According to ML-r2SCAN with HSE06 band edges, Ag vacancy in LiAg3In4Te8 in P-4 (remark: further charges may be stable) has a (0/+1) defect level above the top of the valence band of 0.01 eV.
At the ML-r2SCAN+rVV10 level, amorphous Ta0.52Sc0.19Al0.18Si0.11O2.08 (remark: a learned potential made the glass) shows a mass density ρ_m of 5.98 g/cm^3.
According to an ML model of the study of a defect (r2SCAN, against HSE06's band edges), the point defect Ni_Zn in SrZnAs2O7 in P21/c, no. 14 (remark: further charges may be stable) has a defect formation energy at mid-gap under the most favorable growth conditions of 0.08 eV.
According to ML-r2SCAN+rVV10, amorphous Te63Si37 oxide (remark: a learned potential made the glass) has a mass density ρ_m of 4.54 g/cm^3.
According to ML-r2SCAN, Ba2SnO5 in I4mm, no. 107 has an estimated energy band gap of 2.05 eV.
According to ML-r2SCAN+U, BiNiO3 in Pnma, no. 62 has a free-carrier plasma frequency of 1.56 eV.
At the ML-r2SCAN level, the neutral point defect V_O in SnNb2O7 in Cc, no. 9 (O-rich) shows a formation enthalpy of 3.70 eV.
According to ML-r2SCAN, amorphous Si72Fe28 oxynitride with 59% N (remark: a learned potential made the glass) has a static dielectric constant of 8.8.
At the ML-r2SCAN level, the Si (110)/WIr3 interface shows an interfacial energy per unit area (γ_int) of 0.16 J m-2.
According to ML-r2SCAN+rVV10, C26H36N2O10Zn in C2, no. 5 has a bulk modulus B of 16.2 GPa.
According to ML-r2SCAN, amorphous Ti0.48Ta0.47Bi0.05O2.21 (remark: a learned potential made the glass) has a static dielectric constant of 24.2.
According to ML-r2SCAN+rVV10 with HSE06 band edges, the point defect Cl_S in P2S7 in P21/c, no. 14 (in the growth limit that most favours this defect) (remark: further charges may be stable) has a defect formation energy at mid-gap of 1.26 eV.
According to ML-HSE06, Fr2Mg2(SO4)3 in P213 has a high-frequency dielectric constant ε_∞ of 2.47.
At the ML-r2SCAN with HSE06 band edges level, the c-BN (001)/Tb interface (remark: this method failed a lab check; 4f levels left out) shows an n-type Schottky barrier height of 3.47 eV.
At the ML-HSE06 level, Li5YS4 in P2/m, no. 10 shows an estimated energy band gap of 3.33 eV.
According to ML-r2SCAN, C15H22O3 in P1, no. 1 has a hole eff. mass of 12.5 m_e.
According to ML-r2SCAN+rVV10 with HSE06 band edges, fluorite-type NiSi2 (111) on top of hexagonal SrIn2P2 (0001) (remark: this method failed a lab check) has an n-type Schottky barrier height of 0.91 eV.
According to ML-HSE06, C13H9N3O2 in P21, no. 4 has a high-frequency dielectric constant ε_∞ of 3.15.
At the ML-r2SCAN+U level, Rh2TeO6 in P42/mnm, no. 136 shows a formation enthalpy of -1.06 eV atom⁻¹.
At the ML-r2SCAN+rVV10 with HSE06 band edges level, the point defect S_Hg in Hg3Se2S in Cc, no. 9 (remark: further charges may be stable) shows a (0/+1) defect level above the top of the valence band of 0.12 eV.
According to ML-r2SCAN+rVV10, cubic Mg3NF3 (100) with a triclinic In4Sn3O12 (01-1) overlayer (remark: this method failed a lab check) has an interfacial work of separation of 1.68 J m-2.
According to ML-r2SCAN, Ca3Cu2Si4 in C2/m, no. 12 has an estimated energy band gap of 0.00 eV.
According to ML-r2SCAN, the (001) surface of MgZr20Sc3C20 in C2/m, no. 12 has a work function of 3.27 eV.
At the ML-r2SCAN level, a stack with a mixed oxide of aluminum (75%) and magnesium (25%) between amorphous SiO2 and amorphous HfO2 (remark: a learned potential made the glass; this method failed a lab check; the HfO2 is largely crystalline) shows a Vth change of 0.013 V.